At the ML-r2SCAN shifted to the HSE06 gap level, calcium bismuth titanate [I4/mmm, no. 139] shows a ν$_{d}$ of 20.2.

According to ML-r2SCAN, RbTiTe2 [P-6m2] has an imaginary part of the interband dielectric function at 5 eV of 7.60.